Output of a DFT surrogate for real and hypothetical materials:

* intermetallic MgV$_6$In$_2$Pt$_{18}$ (P$\bar{1}$, No. 2): ML-r2SCAN Drude plasma frequency 2.06 eV
* intermetallic AcCu$_2$Al$_4$ (Pnma, No. 62): ML-PBEsol, from the Fermi surface mean plasma energy ħω_p 3.53 eV
* intermetallic Y$_5$CoBi$_2$ (Pbam, No. 55): ML-r2SCAN Drude plasma frequency 1.53 eV
* intermetallic NbRu$_3$ (Pm$\bar{3}$m, No. 221): ML-r2SCAN Drude plasma frequency 8.01 eV
* YbPdAl (R3m): ML-r2SCAN Drude plasma frequency 3.48 eV
* Mg$_6$Sn$_2$NC (Fm$\bar{3}$m, No. 225): ML-r2SCAN+rVV10 Drude plasma frequency 4.11 eV
* intermetallic Ti$_8$Pt$_3$Ag (P4/mmm, No. 123): ML-r2SCAN Drude plasma frequency 3.77 eV
* intermetallic V$_3$Cu$_{16}$Bi$_4$W (Cm, No. 8): ML-r2SCAN Drude plasma frequency 2.19 eV
* Nb$_4$AgC$_3$ (niobium silver carbide) (P6$_3$/mmc, No. 194): ML-r2SCAN r2SCAN plasma frequency 3.14 eV
* La2Sc2FeCu4Te3 (P-3m1): ML-r2SCAN Drude plasma frequency 1.93 eV
* Cr2GeAs (R3m): ML-r2SCAN Drude plasma frequency 2.39 eV
* intermetallic Ni$_6$ZnGa$_5$ (Cmmm, No. 65): ML-r2SCAN Drude plasma frequency 6.58 eV
* Mg$_2$Zn$_{12}$Ga$_9$Ag$_6$Pd$_4$ (P$\bar{3}$m1, No. 164): ML-r2SCAN Drude plasma frequency 5.64 eV
* intermetallic ZrNb$_3$Al$_4$ (Pmn2$_1$, No. 31): ML-r2SCAN Drude plasma frequency 2.70 eV
* NpAsSe (P$\bar{3}$m1, No. 164): ML-r2SCAN+rVV10 Drude plasma frequency 2.36 eV
* intermetallic Sc$_3$Pd (P6$_3$cm, No. 185): ML-r2SCAN Drude plasma frequency 1.56 eV
* RuCo$_4$Si (ruthenium cobalt silicide) (P$\bar{6}$m2, No. 187): ML-r2SCAN Drude plasma frequency 4.57 eV
* intermetallic La$_2$Ni$_3$Zn$_4$In (P$\bar{4}$m2, No. 115): ML-r2SCAN Drude plasma frequency 4.07 eV
* Mg2Rh6Ir (C2/m): ML-r2SCAN Drude plasma frequency 3.87 eV
* LiNdNb$_3$BiP$_4$ (I4/mmm, No. 139): ML-r2SCAN+rVV10 Drude plasma frequency 3.56 eV
* intermetallic Mg$_4$RhAg$_2$ (R$\bar{3}$m, No. 166): ML-r2SCAN Drude plasma frequency 5.42 eV
* CaY$_2$ZrSe$_4$ (calcium yttrium zirconium selenide) (P2/m, No. 10): ML-r2SCAN Drude plasma frequency 4.18 eV
* LaHf2Sn (Cmcm): ML-r2SCAN Drude plasma frequency 2.20 eV
* CrFe2Ir7Au2 (P4mm): ML-r2SCAN Drude plasma frequency 4.13 eV
* intermetallic La$_2$ZrAl (P2$_1$/m, No. 11): ML-r2SCAN Drude plasma frequency 2.50 eV
* intermetallic Ba$_3$MgIn (Cmcm, No. 63): ML-r2SCAN Drude plasma frequency 2.20 eV
* intermetallic Zn$_2$Rh$_3$Ir (R$\bar{3}$m, No. 166): ML-r2SCAN Drude plasma frequency 4.89 eV
* Ba$_{12}$In$_7$Ag$_5$Pt$_2$Rh$_4$ (R3, No. 146): ML-r2SCAN Drude plasma frequency 1.69 eV
* TePtAl (Pnnm): ML-r2SCAN r2SCAN plasma frequency 3.57 eV
* TiNiP (titanium nickel phosphide) (Pnma, No. 62): ML-r2SCAN Drude plasma frequency 2.33 eV
* CoNi15 (P4/mmm): ML-r2SCAN Drude plasma frequency 6.48 eV
* Ba$_8$AlN$_2$ (barium aluminum nitride) (C2/m, No. 12): ML-r2SCAN+rVV10 Drude plasma frequency 1.23 eV